According to ML-r2SCAN+U, Co2 Mg1 Ni1 O6 [#2] has a hole effective mass of 3.8 m₀.
At the ML-r2SCAN+rVV10 level, C₂₀H₃₂Ag₂N₆O₆As₂ [#36] shows a hole effective mass of 6.2 m₀.
According to ML-r2SCAN+U, Bi1 F6 H8 N2 Na1 [#146] has a hole effective mass of 3.6 m₀.
At the ML-r2SCAN+rVV10 level, F3 O2 Os1 [#7] shows a hole effective mass of 29.1 m₀.
According to ML-r2SCAN+rVV10, C₂₀H₂₂N₂NiO₁₀S₂ [#2] has a hole effective mass of 9.8 m₀.
According to ML-r²SCAN, F36 Ta1 Y11 [#5] has a hole effective mass of 37 m₀.
According to ML-r²SCAN, Bi2 Ca1 O6 Te1 [#146] has a hole effective mass of 2.27 m₀.
At the ML-r2SCAN+rVV10, averaged at 300 K level, As3 O13 Y1 Zr2 [#229] shows a ⟨mh*⟩ of 2.95 m₀.